Estimated by a model fitted to DFT

orthorhombic Ba2ZnSb2(110)/phase III KNO3(11-20) by estimated r2SCAN+rVV10 -> work of separation 0.49 J/m²
hexagonal Cd(0001)/rhombohedral InF3(0001) by estimated r2SCAN+rVV10 (remark: this method failed a lab check: work of separation) -> work of separation 0.63 J/m²